Machine-learning estimates, not calculations

estimated HSE06 predicts that the N_Si-Mn_i complex in 4H-SiC has a reaction energy gain for N_Si(+1) + Mn_i(+1) → N_Si–Mn_i(+2) of 1.45 eV.

ML-estimated HSE06 gives a vacancy of Hf next to interstitial N in monoclinic HfO2 a binding energy with the Fermi level at mid-gap of 3.29 eV.